compound	space group	system	functional	remark	result
Cu3Bi2As4S12	P1	(11-1) surface	an ML model of the study of adsorption in HSE06+D4 (starting from r2SCAN's structures)	-	adsorption energy of S by HSE06+D4 0.3 eV
rhombohedral trifluoride-structured AlF3(01−12) with a Ni(111) overlayer	-	-	ML-r2SCAN+rVV10 with HSE06 band edges	-	electron barrier 2.2 eV
monoclinic DyAl24Cu7C24	C2/c	Al-on-C antisite	ML-DFT-HSE06	further charges may be stable; 4f levels left out	transition level above valence band (+1/0) 0.6 eV
(001)-oriented monoclinic La2ZrSn2Sb2Ir4 surface	P2	-	ML-DFT-r2SCAN	-	work function 3.7 eV